Rough figures, taken from calculations and perturbed at random

When F on O's site next to Ge on La's site in hexagonal La2O3 (P-3m1) is calculated with approximate HSE06 (remark: the host may rearrange around F_O–Ge_La(-2)), the ε(-2/-4) − E_V is 4.85 eV.